Estimates for ideal, clean interfaces

ML-predicted r2SCAN+rVV10 gives I4/m Nb5Te4(110) on I4/mcm Ni2B(110) a work of separation per unit area of 2.12 J/m2.
ML-predicted r2SCAN+rVV10 predicts that the DyH2(111)/LaGa2(0001) interface has a work of separation per unit area of 1.82 J/m2.
ML-predicted r2SCAN+rVV10 gives I41md NbAs(001) on Cmcm YSi(111) a work of separation per unit area of 3.39 J/m2.
ML-predicted r2SCAN+rVV10 gives Pb(111) on Ti-ended PbTiO3(100) (tetragonal perovskite structure) (remark: this method failed a lab check: a work of adhesion's change between two substrates) an interface separation energy of 0.5 J/m2.